Neural-network predictions for possibly hypothetical materials.

With ML-HSE06, we obtain for the zincblende MgS(100) surface (from the bulk band edges) an IP of 6.7 eV.
With ML-r²SCAN, we obtain for the (001) surface of CsBH4 [P42/nmc] (from the bulk band edges) an IP of 6.5 eV.
With ML-r²SCAN, we obtain for the SrSiP<sub>2</sub>(101) surface [I-42d] (from the bulk band edges) an IP of 3.5 eV.
With ML-r²SCAN, we obtain for the Zn<sub>5</sub>Mg<sub>2</sub>Te<sub>3</sub>S<sub>4</sub>(01-12) surface [P3m1] (from the bulk band edges) an IP of 5.0 eV.